Surrogate-model predictions for known or invented materials

Calculations on a Se_As center in SrAs (space group P6̄2m) (at the chemical potential limit most favorable to the defect) with ML-r²SCAN+rVV10 with HSE06 band edges (remark: further charges may be stable) yield an E_form (E_F at midgap) of 0.80 eV. Calculations on NiTiO₃(101̄1) deposited on AgCd₂GaS₄(010) with ML-r²SCAN+rVV10 with HSE06 band edges yield a valence band offset ΔE_v (positive if lower in AgCd₂GaS₄) of -1.19 eV. With ML-r²SCAN+rVV10, we obtain for P41212 Ti5Si4(001) on Cmce Ta3I7(001) (remark: this method failed a lab check) an interfacial work of separation of 0.85 J/m^2. Calculations on ZnAl₂Te₄(100) deposited on Sb₂S₃(100) with ML-r²SCAN+rVV10 with HSE06 band edges yield a valence band offset ΔE_v (positive if lower in Sb₂S₃) of -0.35 eV.